Estimated by a model fitted to DFT

| formula | symmetry | case | method | result |
|---|---|---|---|---|
| monoclinic HfO2 | P21/c | complex of interstitial N and Fe occupying one Hf site at nearest-neighbour separation | ML-estimated HSE06 | binding energy (positive if they attract) (Fe_Hf(-2) + N_i(-3) → Fe_Hf–N_i(-5)) -1.03 eV |
| SiC | P63mc | Cr_Si with a neighbouring V_Si carrying total charge -2, 4H | ML-predicted r2SCAN | hopping barrier for long-range diffusion 3.75 eV |